Surrogate-model predictions

Calculations on Ag(111) on HfSi(210) (FeB structure) with surrogate r²SCAN+rVV10 (remark: this method has passed no lab check, and failed one on pairs that react) yield an interfacial work of separation of 2.2 J/m².
With surrogate r²SCAN+rVV10, we obtain for hexagonal LiPd(10-10) on L12 ThRh₃(100) an interfacial work of separation of 3.3 J/m².